We used a machine-learned model to estimate what the named method would give for every value below; these are not calculations or measurements. Some random noise has been added.

What does estimated HSE06 give for the pairing energy (isolated neutral defects minus neutral pair, positive if bound) of Mn occupying one Mo site paired with the C-on-Mo substitution at nearest-neighbour distance in monolayer MoSe2? 0.66 eV.
The entry for Sb on a host lattice site at the Si(001) face beneath a layer of amorphous Sc0.6La0.4O1.5 (remark: an idealized interface; a learned potential made the glass) records the estimated r2SCAN segregation energy (best interface site versus semiconductor bulk, negative values favour pile-up) as -0.2 eV.
Using estimated r2SCAN+rVV10, we find that the relaxed work of separation for Si3N4(0001) (β-silicon nitride structure) coated with Sn(100), with Ti at an areal density of 3.3 nm^-2 at the boundary (remark: this method failed its lab check) is 1.11 J/m2.
Applied to an interface holding Mn at an areal density of 10.2 nm^-2 between Na(110) and TiSi2(001) (C54 structure) (remark: this method has passed no lab check, and failed one on pairs that react), estimated r2SCAN+rVV10 gives the impurity-modified work of separation as about 1.54 J/m2.
The estimated HSE06 data give the binding energy (separated minus paired, all defects neutral) for a single Re atom replacing Cu paired with a single Na interstitial at nearest-neighbour distance in cuprite Cu2O as about 1.15 eV.
We consider a single Ba atom replacing Si and the Zn-on-Si substitution on neighbouring sites in silicon, for which the estimated HSE06 neutral complex binding energy is 2.21 eV.
When Ir(001) on B-type pentoxide-type Ta2O5(110) with 5.5e14 O atoms per square centimetre trapped beneath the film (remark: this method failed a lab check: a work of adhesion's change between two substrates) is treated with estimated r2SCAN+rVV10, the work of separation (relaxed separated slabs minus the joined interface, per unit area, with the impurity on its preferred side) is about 1.0 J/m².
The estimated r2SCAN number for the impurity-modified work of separation of Ir(111) deposited over 12.9 atoms/nm² of O on Pd2Si(0001) (Fe2P structure) (remark: not checked against measurements) is 1.6 J/m2.
Estimated work of separation after relaxation for a film of Sn(100) on B-ended ScB2(11-21) (aluminium diboride structure) with C at a coverage of 0.92 ML at the interface (remark: this method has passed no lab check, and failed one on pairs that react) (estimated r2SCAN+rVV10): about 0.6 J/m2.
With estimated HSE06, the neutral complex binding energy for the Hf interstitial in the first coordination shell of Zn on a host lattice site in germanium is 1.7 eV.
Based on estimated HSE06, the association energy (energy released on pairing, with all species neutral) for the 1NN complex of the Re_W substitutional defect with Br on the Se sublattice in bulk 2H-WSe2 is estimated at about 0.81 eV.
For the dopant-decorated vacancy Ga4V in germanium with an interstitial Mo atom attached, we find the estimated HSE06 capture energy (drop in energy on adding one neutral interstitial to the neutral cluster) to be about 2.54 eV.
The interfacial segregation energy (energy at the preferred interface site, taking the semiconductor interior as zero) that estimated r2SCAN assigns to the C_i defect at the buried interface of HfGe2-covered Si(110) (remark: an idealized interface) is about -2.24 eV.
